Estimated by a model fitted to DFT

- Cu2O(110) [Pn-3m] with a Cu2CdGeTe4(110) [I-42m] overlayer: surrogate r2SCAN+rVV10 interfacial work of separation 1.27 J/m²
- Imm2 Cu2GeTe3(121) on P4/mmm BaNb7O9(001): surrogate r2SCAN+rVV10 interfacial work of separation 0.93 J/m²
- Na(111) [Im-3m] with a Tl(0001) [P6_3/mmc] overlayer: surrogate r2SCAN+rVV10 interfacial work of separation 0.72 J/m²
- C2/m CuAl(001) on R-3m Cs2O(0001): surrogate r2SCAN+rVV10 (remark: this method failed a lab check: work of separation) interfacial work of separation 0.54 J/m²
- CoSn2(110) [I4/mcm] with a Cr3Si(100) [Pm-3n] overlayer: surrogate r2SCAN+rVV10 interfacial work of separation 3.07 J/m²
- BN(110) [F-43m] with an In4Te3(010) [Pnnm] overlayer: surrogate r2SCAN+rVV10 interfacial work of separation 0.3 J/m²
- Pmmn CuTe(001) on P63/mcm Zr5Al3C(10-11): surrogate r2SCAN+rVV10 interfacial work of separation 1.77 J/m²
- PbSe(110) [Fm-3m] with a RuAl(100) [Pm-3m] overlayer: surrogate r2SCAN+rVV10 (remark: this method failed a lab check: work of separation) interfacial work of separation 2.56 J/m²